Predictions of a model fitted to DFT for possibly hypothetical materials

Formula	Space group	Functional	Result
Pb2TiO5 (210) surface	Pnma, #62	ML-r2SCAN meta-GGA	predicted energy gap at the surface 1.08 eV
Pb18H17IO3	P2_1, #4	ML-r²SCAN+rVV10	energy of the next conduction band above the lowest one 0.08 eV